Neural-network predictions for possibly hypothetical materials (not simulated directly)

* Y14Zr7Zn9 (P1): ML-r²SCAN visible light transmittance of a 10 nm film 24.2 %
* Sr₄Bi₇Pd₇Au₂ intermetallic (R3m, #160): ML-r2SCAN+rVV10 visible light transmittance of a 10 nm film 41.5 %
* Ca2Ag2Sn3 (Cmcm): ML-r²SCAN visible light transmittance of a 10 nm film 22.1 %
* AlCu₂Fe₆Sc₅Sm (P4/mmm, #123): ML-r²SCAN visible light transmittance of a 10 nm film 27.9 %